A fitted model's guesses for materials that may not exist (not simulated directly).

We ran ML-r2SCAN on the (-125) surface of Ca2MnSiS7 (P-1) and found that its specific surface energy is 0.35 J m-2.

When the Y-Lu-W compound Y<sub>2</sub>Lu<sub>3</sub>W<sub>2</sub> (#2) is calculated with ML-r2SCAN, the estimated electronic band gap is 0.00 eV.

When Pt(111) [Fm-3m]/CaGeN<sub>2</sub>(001) [I-42d] is calculated with ML-r2SCAN+rVV10 (remark: this method failed a lab check), the interface separation energy is 2.88 J m-2.

We ran ML-r2SCAN+U+rVV10 and HSE06 on RbFeBr<sub>4</sub> (rubidium iron bromide) (#62) and found that its ε<sub>∞</sub> is 3.15.

When the (010) surface of Mg3Ti2N4 (C2/m) is calculated with ML-r2SCAN, the E<sub>vac</sub> − E<sub>F</sub> is 2.83 eV.

When FeRh(100) [Pm-3m]/RhSi(100) [P2<sub>1</sub>3] is calculated with ML-r2SCAN+rVV10 (remark: this method failed a lab check), the interface separation energy is 4.08 J m-2.

When a neutral Ni vacancy in MgHfNi2 (Fm-3m) (Ni-rich) is calculated with ML-r2SCAN, the E<sub>f</sub> is 0.99 eV.

We ran ML-r2SCAN+rVV10 with HSE06 band edges on a Ta(110) contact to monolayer MoS<sub>2</sub> (remark: this method failed a lab check) and found that its n-type SBH is 0.88 eV.